Values estimated by a neural network for possibly hypothetical materials (not simulated directly)

We ran ML-r2SCAN on Sn7Ni2Pt2 (Imm2) and found that its formation energy is -0.22 eV/atom.
When tetragonal Ba2SnO4(001) on orthorhombic Ti9Se2(010) is calculated with ML-r2SCAN+rVV10 (remark: this method failed a lab check), the work of separation is 1.20 J/m².
We ran ML-r2SCAN on Ca6Y3Si6N13 (P2_1) and found that its static dielectric constant is 17.3.
We ran ML-r2SCAN with HSE06's shift on Hf20Ti63S17 glass (remark: a learned potential made the glass; this method failed a lab check) and found that its estimated Tauc gap is 3.01 eV.
We ran ML-r2SCAN on α-FeSi2 on AlP(001) and found that its interface energy is 1.71 J/m².
We ran an ML model of a dielectric-dependent hybrid + SOC on the KNb0.25Ta0.75O3–CaZrO3 heterointerface, coherently strained to (001)-oriented LaGa0.25Sc0.75O3 (remark: this method failed a lab check) and found that its hole barrier from the first layer into the second is 0.40 eV.
When FePO4 (P21/c) is calculated with ML-HSE06, on the structure from r2SCAN+rVV10, the electronic permittivity is 3.10.
We ran ML-HSE06 on AlTiSbO6 (P-31c) and found that its formation energy is -2.44 eV/atom.
We ran ML-r2SCAN on crystalline MoScN2 in contact with ZrO2, interfacial oxygen 7 nm⁻² (remark: a learned potential made the glass) and found that its unrelaxed work of separation is 3.72 J/m².
We ran ML-HSEsol on NaPd(HF2)F4 (C2/c) and found that its estimated band gap is 4.05 eV.
We ran ML-HSE06 on Na9RhSi6O18(010) (Pc) (from the bulk band edges) and found that its ionization potential is 5.21 eV.
When Y2PtGe2 (P4/mbm) is calculated with ML-HSE06, the estimated band gap is 0.00 eV.
When Ba2ReO4 (Pbam) is calculated with ML-HSE06, the estimated band gap is 2.16 eV.
When Al3TeI7 (P-42m) is calculated with ML-r2SCAN+rVV10, the hole mass is 2.26 m_e.
We ran ML-r2SCAN with HSE06 band edges on VPd3 on BP(001) (remark: this method failed a lab check) and found that its electron barrier is 1.33 eV.
We ran ML-r2SCAN+rVV10 with HSE06 band edges on the cubic KCl(100)/tetragonal MnF2(100) heterointerface and found that its valence offset (film less substrate) is -0.96 eV.
We ran ML-r2SCAN+rVV10 on hexagonal MoSe2(0001) on hexagonal BaAgSb(10-12) (remark: this method failed a lab check) and found that its work of separation is 0.50 J/m².
When ordered Hf0.5Zr1.5O3 (C2/m) is calculated with ML-r2SCAN, the plasma frequency is 2.41 eV.
We ran ML-r2SCAN on a V_Mg (q = 0) center in Li3Mg (Pmm2) (Mg-rich conditions) and found that its formation energy is 0.80 eV.
We ran ML-r2SCAN+rVV10 with HSE06 band edges on the hexagonal LaZn5(10-10)/cubic CsPbBr3(100) interface (remark: this method failed a lab check) and found that its electron barrier is 0.25 eV.
We ran ML-r2SCAN on GdYH2O2 (P-4m2) and found that its estimated band gap is 3.68 eV.
When C13H13AgP4O3S (P4mm) is calculated with ML-r2SCAN+rVV10, the hole mass is 4.0 m_e.
We ran ML-r2SCAN on HfTi2AlN (P4/mmm) and found that its plasma frequency is 1.91 eV.
When Co3Be in contact with HfO2 is calculated with ML-r2SCAN (remark: a learned potential made the glass), the unrelaxed work of separation is 2.59 J/m².